Approximate values from a learned model

[ML-HSE06] amorphous Ge–As–Se (11 at.% Ge, 48 at.% As and 41 at.% Se) (remark: a learned potential made the glass): predicted gap without tail states = 1.98 eV
[ML-r2SCAN] monoclinic Br4Rb2Zn (space group P21/m, #11), (001) surface: ionization energy = 6.11 eV
[ML-r²SCAN+rVV10] hafnium dodecaboride (100)/tungsten diselenide (0001) stack (remark: this method failed a lab check): work of separation = 0.57 J/m²
[ML-r²SCAN+rVV10] orthorhombic Ga2O5 (space group Pnnm, #58): energy of formation = -1.21 eV/atom